Rough figures, taken from calculations and perturbed at random.

Approximate HSE06 energy of segregation to the interface from within AlAs for Sc substituting for Al or Ga at the AlAs/GaAs(001) interface (incorporated dose: 1.56x10^14 at/cm2): 0.00 eV.
We report the approximate r2SCAN energy of segregation to the interface from within In₀.₅Al₀.₅As for an interfacial Sc impurity occupying the Al, Ga or In site in the In₀.₅Al₀.₅As-on-In₀.₅Ga₀.₅As(001) heterostructure (incorporated dose: 0.72x10^14 at/cm2) as -0.06 eV.
The approximate r2SCAN number for the energy of segregation to the interface from within GaN of O in place of N at the interface of In0.25Ga0.75N on GaN(0001) (2.85×10¹⁴ per cm²) is -0.48 eV.
Note that the approximate r2SCAN segregation energy relative to bulk silicon for Cu as an interstitial at the interface of Si0.5Ge0.5 on Si(111) (0.65×10¹⁴ per cm²) (remark: another sort of site lies lower; the alloy is an ordered stand-in) is -0.03 eV.
The entry for interstitial Cl at the Si/Si₀.₇₅Ge₀.₂₅(001) interface (incorporated dose: 1.66x10^14 at/cm2) (remark: the alloy is an ordered stand-in) records the approximate HSE06 energy of segregation to the interface from within Si₀.₇₅Ge₀.₂₅ as -0.01 eV.
The approximate r2SCAN energy of segregation to the interface from within GaAs for Zn substituting for Al or Ga at the AlAs/GaAs(001) interface (incorporated dose: 1.56x10^14 at/cm2) is about 0.0 eV.
What does approximate r2SCAN give for the energy of segregation to the interface from within GaN of Be substituting for Al or Ga at the AlN/GaN(0001) interface (incorporated dose: 2.85x10^14 at/cm2)? about -0.07 eV.
Next is an interstitial F atom at the GaP-on-Si(001) interface (incorporated dose: 1.69x10^14 at/cm2), where approximate HSE06 puts the energy of segregation to the interface from within GaP at -0.61 eV.
The approximate r2SCAN segregation energy relative to bulk silicon for Pb in place of Ge or Si at the interface of Si0.5Ge0.5 on Si(111) (1.95×10¹⁴ per cm²) (remark: the alloy is an ordered stand-in) is -0.05 eV.
In the approximate HSE06 description of the Se-on-As substitutional defect at the interface of Al₀.₂₅Ga₀.₇₅As on (001)-oriented GaAs (incorporated dose: 1.56x10^14 at/cm2), the energy of segregation to the interface from within Al₀.₂₅Ga₀.₇₅As is 0.01 eV.
The energy of segregation to the interface from within Al₀.₂₅Ga₀.₇₅As obtained with approximate r2SCAN for In in place of Al or Ga at the interface of Al0.25Ga0.75As on GaAs(001) (0.78×10¹⁴ per cm²) is -0.05 eV.
The energy of segregation to the interface from within GaAs obtained with approximate r2SCAN for Sn substituting for Ga or In at the In₀.₅Ga₀.₅P/GaAs(001) interface (incorporated dose: 1.56x10^14 at/cm2) is about 0.0 eV.
Note on the Bi-on-As substitutional defect at the interface of Al₀.₂₅Ga₀.₇₅As on (001)-oriented GaAs (incorporated dose: 1.56x10^14 at/cm2): energy of segregation to the interface from within Al₀.₂₅Ga₀.₇₅As with approximate r2SCAN is -0.1 eV.
